Task: estimate the ML-r²SCAN result for Pt3MgGa2 (P4/mmm).
Answer: reflectance (633 nm) 58.0 %

Task: estimate the ML-r²SCAN result for SrTi2InMo4Pd (Pm).
Answer: reflectance (633 nm) 56.5 %

Q: What does ML-r²SCAN give for IrCoCaSi2 (I-4m2)?
A: The reflectance (633 nm) is 49.2 %.

Q: What does ML-r²SCAN give for Co5RuSc6 (Cmmm)?
A: The reflectance (633 nm) is 48.5 %.

Q: What does ML-r²SCAN give for La3Ti (P63/mmc)?
A: The reflectance (633 nm) is 67.1 %.

Q: What does ML-r²SCAN give for ScBe3P3 (P63/mmc)?
A: The reflectance (633 nm) is 37.3 %.

Task: estimate the ML-r²SCAN result for Al15Pd2Au4 (P1).
Answer: reflectance (633 nm) 55.7 %

Q: What does ML-r²SCAN give for GaZnIrRh3Y3 (R-3m)?
A: The reflectance (633 nm) is 55.2 %.